| Compound | Space group | Case | Method | Remark | Result |
|---|---|---|---|---|---|
| CsAgNpS3 | Cmcm | neutral vacancy on the Cs sublattice (VCs), under cesium-rich conditions | ML-r2SCAN+rVV10 | - | defect formation enthalpy ΔHf 4.04 eV |
| VSn2 in contact with InAs (110) | - | - | ML-r2SCAN with HSE06 band edges | this method failed a lab check | electron injection barrier -0.34 eV |
| Ca5V5Ga2Si6As5 | Cmm2 | - | ML-r2SCAN, quasi-harmonic to first order | - | mean linear thermal expansion coefficient at 300 K from r2SCAN 11.3 ppm/K |
| MnNi3 | Pm-3m | (111) slab | ML-DFT-r2SCAN | - | workfunction 4.75 eV |
| P6/mmm ScB2(10-11) on P21/c HfO2(11-1), fit 2 | - | - | ML-r2SCAN+rVV10 | this method failed a lab check | W_sep 1.71 J/m2 |
| BaMn3S4 | Cmc21 | - | ML-DFT-r2SCAN | - | E_form -1.45 eV/atom |
| HoAsO3 | Pna21 | - | ML-DFT-r2SCAN | - | optical dielectric constant 3.97 |
| LuGdO3 | P63/mmc | (10-12) slab | ML-DFT-r2SCAN | - | surface energy σ 1.23 J/m2 |